Estimates, from a fitted model

For each compound: ML-estimated elastic stiffness constant C12 [GPa]; ML-estimated mean atomic volume [Å³]; ML-estimated Debye θ [kelvin]; ML-estimated thermal conductivity k [W/(m K)]; ML-estimated polycrystalline shear modulus [GPa]
Br$_6$K$_2$S, 13 30.6 150 0.71 7.8
Ga$_6$Gd, 41 19.33 284 19 38
Cu$_{0.16}$Pt$_{0.84}$, 230 14.62 267 54 76
Gd$_5$O$_{15}$V$_3$, 64 13.25 378 3.2 50
tribarium diarsenide (Ba$_3$As$_2$), 21 36.7 175 0.9 16
Ca$_{0.92}$Cd$_{0.08}$SO$_4$, 33 13.16 418 3.2 27
Co$_2$O, 130 10.38 363 19 45
CdNi2V, 130 13.39 277 14 49
As$_2$BNa$_3$, 14 24.8 222 2.2 11
cubic Ho$_3$Li$_3$O$_{12}$S$_2$ [No. 230], 61 11.54 452 2.6 49
Al$_{0.04}$Ti$_{0.96}$Au$_4$, 130 16.64 190 15 41
Cd$_2$Ge, 38 22.7 231 12 26
RuTi$_2$V$_3$, 130 14.66 401 22 57
Rb2BaPdCl6, 13 30.9 163 0.74 8
MoTaV, 170 15.86 326 48 68
Li$_{2.7}$Ag$_{0.3}$N, 27 10.99 567 4.5 40
Zn$_{0.76}$Y$_{0.24}$F$_{2.22}$, 76 12.16 386 2.3 34
Ba$_2$Se$_5$Zn$_3$, 31 26.0 235 0.9 25
Pd$_{1.6}$Pt$_{1.4}$, 210 14.85 260 66 60
LaCd3, 42 25.1 193 25 23
Ni$_{0.1}$Ru$_{0.9}$, 180 13.41 505 60 170
Fe$_{0.28}$Ni$_{0.72}$, 150 11.20 462 140 80
F$_2$, 3.6 15.15 157 2.3 3.5
KS$_3$Ta, 21 23.9 222 1.2 18